# Neural-network predictions for real and hypothetical materials

Formula, Theory, Remark, Result
amorphous Nb74Si15Ti11 oxide, ML-r²SCAN with HSE06's shift, a learned potential made the glass; this method failed a lab check, predicted optical band gap (Tauc) 4.22 eV
1L-MoSe2 channel with an a-La0.6Al0.4O1.5 dielectric, ML-r²SCAN with hybrid band edges, a learned potential made the glass; this method failed a lab check, electron injection barrier 3.10 eV